Surrogate-model predictions

TiCoSb(100) [F-43m]/MgO(100) [Fm-3m] | surrogate r2SCAN+rVV10 | work of separation: 0.97 J/m²
NbB$_2$(10-11) [P6/mmm]/Bi$_2$O$_2$Te(103) [I4/mmm] | surrogate r2SCAN+rVV10 (remark: this method failed a lab check: work of separation) | work of separation: 1.68 J/m²
ZnSiN$_2$(100) [Pna2$_1$]/BaAu$_2$O$_4$(100) [I4$_1$/a] | surrogate r2SCAN+rVV10 | work of separation: 2.09 J/m²
CaMg$_2$Sb$_2$(0001) [P-3m1]/CdS(110) [F-43m] | surrogate r2SCAN+rVV10 | work of separation: 0.86 J/m²
Fm-3m ZrN(100) on P21/c Ag2SiS3(001) | surrogate r2SCAN+rVV10 (remark: this method failed a lab check: work of separation) | work of separation: 1.08 J/m²
Fm-3m CoSi2(111) on Cmc21 Ag2GeS3(010) | surrogate r2SCAN+rVV10 (remark: this method failed a lab check: work of separation) | work of separation: 1.61 J/m²
Fddd TiSi2(001) on Pm-3m YbPd(110) | surrogate r2SCAN+rVV10 | work of separation: 2.49 J/m²
LaZn(111) [Pm-3m]/TaSi$_2$(0001) [P6$_4$22] | surrogate r2SCAN+rVV10 | work of separation: 2.69 J/m²
VB$_2$(10-12) [P6/mmm]/Ir$_4$Si$_5$(001) [P2$_1$/m] | surrogate r2SCAN+rVV10 | work of separation: 4.03 J/m²
KErS$_2$(0001) [R-3m]/Al$_5$C$_3$N(0001) [P6$_3$/mmc] | surrogate r2SCAN+rVV10 | work of separation: 0.28 J/m²
ZrSi(111) [Cmcm]/IrSi(011) [Pnma] | surrogate r2SCAN+rVV10 | work of separation: 2.87 J/m²
LaH$_2$(111) [Fm-3m]/Pt(111) [Fm-3m] | surrogate r2SCAN+rVV10 | work of separation: 3.85 J/m²
Cr$_2$AlC(10-10) [P6$_3$/mmc]/Na(100) [Im-3m] | surrogate r2SCAN+rVV10 | work of separation: 1.04 J/m²
Rh(111) on ZnGa$_2$O$_4$(001) (spinel structure) | surrogate r2SCAN+rVV10 (remark: this method failed a lab check: a work of adhesion's change between two substrates) | work of separation: 1.43 J/m²
P63/mmc Pt2B(0001) on Fd-3m Ti2C(100) | surrogate r2SCAN+rVV10 | work of separation: 3.86 J/m²
Sb(0001) [R-3m]/ScRh$_3$(100) [Pm-3m] | surrogate r2SCAN+rVV10 | work of separation: 2.78 J/m²
niobium diselenide (0001)/potassium tetrachloroplatinate (001) | surrogate r2SCAN+rVV10 (remark: this method failed a lab check: work of separation) | work of separation: 0.19 J/m²
Pm-3m Pd3Sn(100) on P4/mmm FePt(001) | surrogate r2SCAN+rVV10 | work of separation: 4.87 J/m²
P4/mmm TiAl(001) on R32 Ni3S2(01-12) | surrogate r2SCAN+rVV10 | work of separation: 4.13 J/m²
W(100) [Im-3m]/MoS$_2$(0001) [R3m] | surrogate r2SCAN+rVV10 (remark: this method failed a lab check: work of separation) | work of separation: 2 J/m²
CoAl(110) on HfSi(111) (FeB structure) | surrogate r2SCAN+rVV10 (remark: this method has passed no lab check, and failed one on pairs that react) | work of separation: 3.17 J/m²
Os(0001) [P6$_3$/mmc]/Ac(111) [Fm-3m] | surrogate r2SCAN+rVV10 | work of separation: 3.38 J/m²
YGe$_3$(001) [Cmcm]/Au(111) [Fm-3m] | surrogate r2SCAN+rVV10 | work of separation: 1.94 J/m²
MgB$_2$(10-11) [P6/mmm]/Sr$_2$NI(10-14) [R-3m] | surrogate r2SCAN+rVV10 (remark: this method failed a lab check: work of separation) | work of separation: 0.85 J/m²
NbP(001) [I4$_1$md]/Ba$_2$ZrO$_4$(001) [I4/mmm] | surrogate r2SCAN+rVV10 (remark: this method failed a lab check: work of separation) | work of separation: 1.15 J/m²
Th(100) [Fm-3m]/V$_6$Si$_5$(010) [Ibam] | surrogate r2SCAN+rVV10 | work of separation: 3.09 J/m²
Im-3m Cs(100) on F-43m InP(100) | surrogate r2SCAN+rVV10 (remark: this method failed a lab check: work of separation) | work of separation: 0.91 J/m²
I-43d Bi4Ge3O12(110) on Fm-3m K2S(110) | surrogate r2SCAN+rVV10 | work of separation: 1.22 J/m²
P63/mcm Sc5Ge3(10-10) on Immm CsS(011) | surrogate r2SCAN+rVV10 (remark: this method failed a lab check: work of separation) | work of separation: 1.8 J/m²
AgAuF$_4$(110) [I4/mcm]/InSb(110) [F-43m] | surrogate r2SCAN+rVV10 | work of separation: 0.88 J/m²
In(101) [I4/mmm]/KCl(100) [Fm-3m] | surrogate r2SCAN+rVV10 (remark: this method failed a lab check: work of separation) | work of separation: 0.24 J/m²
PrMg$_2$(100) [Fd-3m]/PdGe(101) [Pnma] | surrogate r2SCAN+rVV10 | work of separation: 2.62 J/m²